All values below are estimates from a machine-learned model of what the named method would give, not calculations or measurements. Some random noise has been added.

With the ML-hybrid DFT (HSE06) functional, the capture energy (drop in energy on adding one neutral interstitial to the neutral cluster) for an extra Nb atom between lattice sites trapped by a dopant-vacancy complex of composition N2V in diamond-cubic Ge (Fd-3m) works out to 4.5 eV.
This section concerns Ca substituting for Si neighboring a vanadium interstitial in zinc-blende SiGe (alloy in an ordered configuration), whose binding energy for neutral pair from neutral constituents (> 0 is attractive) in ML-hybrid DFT (HSE06) is 2.0 eV.
The ML-hybrid DFT (HSE06) functional places the sequential binding energy (energy with which the preformed neutral cluster holds one further neutral interstitial) for the SbV complex in diamond-cubic Ge (Fd-3m) with the Ru interstitial attached at 3.44 eV.
In this work, the binding energy Eb (neutral defects, energy released on pairing) for C on Ge's site next to Nb on Si's site in zinc-blende SiGe (F-43m, an ordered alloy) at the ML-hybrid DFT (HSE06) level is about 1.2 eV.
The ML-hybrid DFT (HSE06) E$_{bind}$ (isolated defects minus complex) for neutral pair from neutral constituents for $\mathrm{Hf_{i}}$-$\mathrm{O_{i}}$ in diamond cubic elemental silicon is about 0.76 eV.
What does ML-hybrid DFT (HSE06) give for the total cluster binding energy of a cluster of two Sb and two Be substituted next to a vacancy in silicon-I (remark: all defects neutral)? 6.6 eV.
For the complex formed when the Fe_i defect joins a vacancy whose nearest neighbours include four S in diamond-cubic Ge (Fd-3m), ML-hybrid DFT (HSE06) gives the sequential binding energy (energy with which the preformed neutral cluster holds one further neutral interstitial) as about 1.6 eV.
Q: What is the ML-hybrid DFT (HSE06) complex binding energy for neutral defects (energy released on pairing) for the niobium–molybdenum complex ($\mathrm{Nb_{Ge}}$–$\mathrm{Mo_{i}}$) in Ge? A: about 1.8 eV.
The table lists the ML-hybrid DFT (HSE06) interstitial trapping energy for an extra S atom between lattice sites held at the vacancy-centred Mg4V cluster in α-germanium (remark: all defects neutral) as about 5.1 eV.
Q: What is the ML-hybrid DFT (HSE06) trapping energy (energy released when the neutral cluster binds one more neutral interstitial) for Pd at an interstitial site added to a vacancy decorated with two In on adjacent substitutional sites in Ge? A: about 2.62 eV.
For Cd on Si's site next to interstitial Pd in diamond cubic Si (Fd-3m), ML-hybrid DFT (HSE06) gives the binding energy (neutral pair from neutral constituents, energy released on pairing) as about 1.6 eV.
System: an extra Ru atom between lattice sites bound to a vacancy with three Mg on neighbouring lattice sites in elemental silicon; functional: ML-hybrid DFT (HSE06); capture energy (drop in energy on adding one neutral interstitial to the neutral cluster): about 2.1 eV.
Our ML-hybrid DFT (HSE06) estimate of the binding energy for neutral pair from neutral constituents (isolated defects minus complex) for the (C_{i} + Zn_{Ge}) complex in zinc-blende SiGe (an ordered alloy) is about 2.0 eV.
Note on an interstitial C atom added to a dopant-vacancy complex of composition S4V in diamond cubic Si (Fd-3m): incremental binding energy (separate cluster and interstitial minus the combined complex, all neutral) with ML-hybrid DFT (HSE06) is about -0.02 eV.
